Wherever a method is named below, the value is a machine-learned estimate of what it would give, not a calculation or measurement. Some random noise has been added.

ML-predicted r2SCAN segregation energy for one H atom in an interstitial position where Sc3In meets Si(110) (remark: an idealized interface): -1.7 eV.
With the ML-predicted r2SCAN functional, the segregation energy (best interface site versus semiconductor bulk, negative values favour pile-up) for an extra Au atom between lattice sites sitting between the amorphous Y0.9Hf0.1O1.55 film and the SiGe3(001) surface (remark: an idealized interface; a learned potential made the glass) works out to -1.83 eV.
Entry for the Zn interstitial at the Si(001) face beneath a layer of amorphous Al2Hf2O7 (remark: an idealized interface; a learned potential made the glass): ML-predicted r2SCAN best-site segregation energy (interface minus semiconductor interior) = about -1.03 eV.
[ML-predicted r2SCAN] The energy of segregation (dopant at the optimal interface site minus dopant in the semiconductor) for a substitutional Zn atom at the Er2Pt (relaxed from COD 1524412)/SiGe(110) interface (remark: an idealized interface) is -1.5 eV.
For Pt3Si on SiGe(110) with an extra Pt atom between lattice sites at the interface (remark: an idealized interface), the ML-predicted r2SCAN segregation energy per dopant atom is -2.8 eV.
Modelling O at an interstitial site at the interface that Ge(111) forms with PdGe (MnP type) (remark: an idealized interface) with ML-predicted r2SCAN, one finds that the segregation energy (negative when the best interface site is more stable than a site inside the semiconductor) is about -0.97 eV.
